Rough figures, taken from calculations and perturbed at random.

The approximate r2SCAN meta-GGA result for the migration barrier (in all three dimensions) of P migration by the interstitial mechanism in Y3Al5O12 (Ia-3d, garnet, charge -1) (remark: In r2SCAN a form with the displaced host atom further from the guest, or the host further rearranged, lies up to 0.3 eV below the lowest compact form) is 0.80 eV.
Question: For the Si(Al)–Mg(Al) pair in alpha-Al2O3 (No. 167), what is the binding energy (positive if they attract) (Mg_Al(-1) + Si_Al(+1) → Mg_Al–Si_Al(0)) in approximate r2SCAN meta-GGA? Answer: 0.9 eV.
Approximate r2SCAN meta-GGA | Cl on O's site next to Zn on Al's site in alpha-Al2O3 (R-3c) | lowest energy found relative to the nearest pair (charge 0, 3.43 Å apart) | 0.4 eV
In the approximate r²SCAN+rVV10 with HSE06 band edges description of a Ni (111)/anatase-type TiO2 (101) stack, the electron barrier is 0.01 eV.
Q: What is the approximate r2SCAN meta-GGA migration barrier (in all three dimensions) for Br migration by the interstitial mechanism in Cu2O (Pn-3m, cuprite, charge +1) (remark: The lowest form's or the saddle's largest moves, in the smaller cell and then in HSE06, add up to over 0.8 Å, so HSE06's value is less sure; At the lowest form the closed shell isn't the lowest electronic state; In r2SCAN, at the lowest form, the triplet lies only +0.01 eV from the closed shell before it relaxes, and no path was calculated in it)? A: about 0.11 eV.
Turning to the Se-doped a-Ti0.50Si0.50/Si contact (sample 1, dopant on Si site 1 in plane 2, with 4 Si neighbors), the approximate r²SCAN (VASP, relaxed) segregation energy from the bulk amounts to about -0.95 eV.
Checked the approximate r2SCAN meta-GGA unrelaxed work of separation for TaTi on an a-SiO2 substrate (remark: a learned potential made the glass) and got 2.75 J/m².
